| Crystal | Theory | Remark | Electron barrier [eV] |
|---|---|---|---|
| Imm2 SrSi<sub>6</sub>N<sub>8</sub>(010) with a P4/mbm V<sub>3</sub>B<sub>2</sub>(100) overlayer | ML-r²SCAN+rVV10 with HSE06 band edges | this method failed a lab check | 1.90 |
| P-3m1 PtTe2(0001) on R-3m Sb2Te2Se(0001) | ML-r²SCAN+rVV10 with HSE06 band edges | this method failed a lab check | -0.12 |